# Surrogate-model predictions (not calculations)

compound, space group, system, theory, remark, defect formation energy E^f for a mid-gap Fermi level [eV]
monoclinic InSbS, No. 8, "B dopant on a S site (B_S), at the allowed chemical potentials that minimize its formation energy", ML-r²SCAN+rVV10 with HSE06 band edges, further charges may be stable, 2.82